# ML estimates

ML-DFT-r2SCAN run on HfO2 (space group P21/c), Rh on Hf's site (remark: further charges may be stable) finished: acceptor level (0/-) above E_v = 1.77 eV